None of the values below was calculated or measured; each is a machine-learned estimate of what the named method would yield. Some random noise has been added.

Based on ML-predicted HSE06, the total binding energy for the vacancy-centred Be2Ge2V cluster in silicon (remark: all defects neutral) is estimated at about 3.9 eV.
This section concerns the In(101)-on-rutile-type RuO2(110) interface carrying F at an areal density of 9.2 nm^-2 (remark: this method has passed no lab check, and failed one on pairs that react), whose relaxed separation energy per unit area in ML-predicted r2SCAN+rVV10 is about 1.78 J/m².
For the Sb4V complex in silicon with one Co atom in an interstitial position attached, the attachment energy (one extra neutral interstitial joining a neutral cluster, positive if bound) expected from ML-predicted HSE06 is about 1.5 eV.
Estimated minimum segregation energy (interface minus semiconductor interior, at the most favourable site) for an interstitial Ni atom at the interface of Si(001) with an overlayer of NbNi3 (remark: an idealized interface) (ML-predicted r2SCAN): -1.2 eV.
What does ML-predicted HSE06 give for the defect-defect binding energy of the Ti interstitial and substitutional Pt on the Ge site on neighbouring sites in Ge (Fd-3m) (remark: all defects neutral)? 2.0 eV.
At the ML-predicted HSE06 level, the association energy (energy released on pairing, with all species neutral) for a vacancy on the Ge sublattice directly beside an interstitial Ni atom in quartz-type GeO2 is 8.1 eV.
Result for interstitial Co paired with substitutional P on the O site at nearest-neighbour distance in rhombohedral LaAlO3, ML-predicted HSE06 level, defect-pair binding energy (all species neutral, positive for attraction): about 3.86 eV.
Entry for Ti(0001) on Ti-ended Ti5Si3(10-11) (Mn5Si3 structure) with 9.8 atoms/nm² of B trapped beneath the film (remark: this method has passed no lab check, and failed one on pairs that react): ML-predicted r2SCAN+rVV10 work of separation after relaxation = 4.3 J/m2.
